Within ML-r²SCAN, Hf4Mo2C5 (C2/m) is found to have an interband contribution to ε_2 at 0.5 eV of 45.0.
Within ML-r²SCAN+U+rVV10, NiBiF2 (R-3m) is found to have an interband contribution to ε_2 at 0.5 eV of 3.99.
orthorhombic LaRhGa (Pnma, #62) was studied in ML-r²SCAN, where its interband contribution to ε_2 at 0.5 eV equals 61.
monoclinic EuMn4F12 (P2/m, #10) was studied in ML-r²SCAN+U, where its interband contribution to ε_2 at 0.5 eV equals 1.47.
CuSbSe (P213) was studied in ML-r²SCAN, where its interband contribution to ε_2 at 0.5 eV equals 72.
trigonal Ni2Ga2Si (P-3m1, #164) was studied in ML-r²SCAN, where its interband contribution to ε_2 at 0.5 eV equals 17.6.
Within ML-r²SCAN, orthorhombic BaIr2Ge (Pmmn, #59) is found to have an interband contribution to ε_2 at 0.5 eV of 29.3.
Within ML-r²SCAN, cubic TiTaCuIr (F-43m, #216) is found to have an interband contribution to ε_2 at 0.5 eV of 48.
Within ML-r²SCAN, orthorhombic SrNiBSb2 (Amm2, #38) is found to have an interband contribution to ε_2 at 0.5 eV of 29.3.
tetragonal ScIrMoSi2 (I-4m2, #119) was studied in ML-r²SCAN, where its interband contribution to ε_2 at 0.5 eV equals 42.4.
Within ML-r²SCAN, orthorhombic Ti3VFeB8 (Cmmm, #65) is found to have an interband contribution to ε_2 at 0.5 eV of 60.
tetragonal Pd8Pt (I4/mmm, #139) was studied in ML-r²SCAN, where its interband contribution to ε_2 at 0.5 eV equals 76.
Within ML-r²SCAN, tetragonal Ti2VPd (P4/mmm, #123) is found to have an interband contribution to ε_2 at 0.5 eV of 73.
triclinic Ru3Rh13 (P-1, #2) was studied in ML-r²SCAN, where its interband contribution to ε_2 at 0.5 eV equals 223.
tetragonal ScNi5Zn (P4/mmm, #123) was studied in ML-r²SCAN, where its interband contribution to ε_2 at 0.5 eV equals 57.
tetragonal Y5AuZn2 (I4/mcm, #140) was studied in ML-r²SCAN, where its interband contribution to ε_2 at 0.5 eV equals 78.
Within ML-r²SCAN, cubic La6HfVZn7 (Fm-3m, #225) is found to have an interband contribution to ε_2 at 0.5 eV of 73.
monoclinic Ca3O2Sn4 (C2/m, #12) was studied in ML-r²SCAN, where its interband contribution to ε_2 at 0.5 eV equals 12.8.
rhombohedral Pt2LaSn4 (R-3m, #166) was studied in ML-r²SCAN, where its interband contribution to ε_2 at 0.5 eV equals 48.
Within ML-r²SCAN, rhombohedral Ca15Al10Ag3Rh2 (R-3c, #167) is found to have an interband contribution to ε_2 at 0.5 eV of 63.
Within ML-r²SCAN, rhombohedral Ca3AuZn8 (R3m, #160) is found to have an interband contribution to ε_2 at 0.5 eV of 111.
Within ML-r²SCAN, VNi3Zn2 (I4/m) is found to have an interband contribution to ε_2 at 0.5 eV of 61.
tetragonal Pd5GaP (P4/mmm, #123) was studied in ML-r²SCAN, where its interband contribution to ε_2 at 0.5 eV equals 15.2.
Within ML-r²SCAN, orthorhombic Ba2Mg2Zn (Immm, #71) is found to have an interband contribution to ε_2 at 0.5 eV of 56.